Estimates from a network trained on simulations for possibly hypothetical materials (not calculations)

When K$_{5}$NaO$_{2}$Se in P4/mmm is calculated with ML-r2SCAN + spin-orbit coupling, the valence-band spin splitting is 0.00 meV.

We ran ML-r2SCAN on Ba$_{6}$Fe$_{4}$Sb$_{2}$N$_{2}$O in P$\bar{4}$3m and found that its ratio of bulk to shear moduli (K/G) is 1.91.